According to ML-r²SCAN, CrIr₂Ru₂Zr₃ (P3m1, #156) has a bulk modulus of 198 GPa.
According to ML-GGA-PBEsol, Bi₂Hf₃Se(010) (Immm, #71) has a work function φ of 3.82 eV.
According to ML-r²SCAN, the (01-15) surface of Zr5Al2C3 (R-3m) has a surface energy γ of 1.99 J/m^2.
According to ML-r2SCAN+rVV10, the IrSi(011) (MnP type)/Ca(111) interface (remark: this method failed a lab check) has an ideal work of separation (W_sep) of 2.79 J/m^2.